Calculated results with some random noise added

approximate HSE06 gives an O vacancy beside a Sc atom occupying a Mg site in periclase (MgO) a complex binding energy, Sc_Mg(0) + v_O(0) → Sc_Mg–v_O(0) of 0.55 eV. approximate HSE06 predicts that Zn on the Si site beside In at a Si site in diamond cubic Si (Fd-3m) has a 0/-1 charge-state transition energy above the VBM of -0.05 eV. approximate HSE06 gives the V_La-V_O pair in hexagonal La2O3 (remark: the host may rearrange around v_La–v_O(0); the host may rearrange around v_La(0)) a binding energy, neutral complex from neutral partners of 5.77 eV. approximate HSE06 gives the In_Hf-La_Hf complex in monoclinic HfO2 a binding energy (positive if they attract) (Fermi level at mid-gap) of -0.38 eV. approximate HSE06 gives Ca on Zr's site next to Ca on Zr's site in monoclinic ZrO2 (remark: the host may rearrange around Ca_Zr–Ca_Zr(-2); the host may rearrange around Ca_Zr(0)) a fixed-charge binding energy (q = -2) of 0.76 eV. approximate HSE06 gives C on the O sublattice directly beside one W atom in place of a host Hf atom in HfZrO4 (Pc) (an ordered alloy) (remark: the host may rearrange around C_O–W_Hf(+8); C_O–W_Hf(+8) may not be converged; the host may rearrange around C_O–W_Hf(+6); C_O–W_Hf(+6) may not be converged) a transition level above valence band (+8/+6) of 1.64 eV. approximate HSE06 predicts that substitutional sulfur on the oxygen sublattice next to a fluorine atom at an interstitial site in α-quartz SiO2 (remark: S_O–F_i(+3) can rearrange into a lower defect; S_O–F_i(+3) may not be converged; the host may rearrange around S_O–F_i(+3)) has a transition level for +3/+1 relative to the VBM of 0.16 eV. approximate HSE06 predicts that a single Be atom replacing Si and B occupying one Si site on neighbouring sites in 4H-SiC has a thermodynamic charge transition level (-2/-3) from the valence band of 1.67 eV. approximate HSE06 predicts that an Al atom occupying a Ge site paired with In replacing a Ge atom in germanium has a transition level below conduction band (-1/-2) of 0.06 eV. approximate HSE06 gives calcium on the gallium site in hexagonal GaN a E(0/-1) − E_VBM of 1 eV. approximate HSE06 gives a vacant O site in θ-Al2O3 a ε(0/-1) referenced to the valence band edge of 6.54 eV. approximate HSE06 gives a complex of Re substituting for Mo and the N-on-S substitution at nearest-neighbour separation in bulk 2H-MoS2 (remark: the donor level of Re_Mo is probably too deep) a binding energy in the neutral charge state of 1.24 eV. approximate r2SCAN gives interstitial Br [-1] in fluorite CaF2 a migration enthalpy (within the (1 1 1) plane) of 0.13 eV. approximate HSE06 predicts that substitutional Zn on the Al site directly beside Y substituting for Al in wurtzite AlN has a thermodynamic charge transition level (+1/0) from the valence band of 0.31 eV. approximate HSE06 predicts that substitutional C on the Si site adjacent to a single O atom replacing N in β-Si3N4 has a binding energy (positive if they attract) (C_Si(0) + O_N(+1) → C_Si–O_N(+1)) of 2.06 eV.